Pt6SbTe2 (space group I4mm) by ML-r²SCAN -> B0 102 GPa
amorphous (ZnO)0.83(SnO2)0.17 by ML-r²SCAN+rVV10 (remark: a learned potential made the glass) -> energy of formation from the elements -1.60 eV/atom
amorphous HfSiO4 with an AlSn overlayer by ML-r²SCAN (remark: a learned potential made the glass) -> ideal work of separation with unrelaxed surfaces 0.71 J/m^2
calcium lanthanum oxide (Ca3La4O9) (space group Cmc21) by ML-GW (G0W0 from r²SCAN) -> predicted band-gap energy 5.42 eV
vanadium sulfide (VS) (space group P21/c), (100) facet by ML-r²SCAN+rVV10 -> VBM depth below vacuum 4.94 eV
SrGa3Cr9O19 (space group P63/mmc) by ML-r²SCAN+U and HSE06 -> static k value 12.9
magnesium zinc sulfide (MgZn3S4) (space group P-3m1) by ML-r²SCAN, quasi-harmonic to first order -> average linear CTE at 300 K (r2SCAN) 8.7 ppm/K
rubidium hafnium telluride (RbHfTe2) (space group R-3) by ML-r²SCAN -> B0 36.4 GPa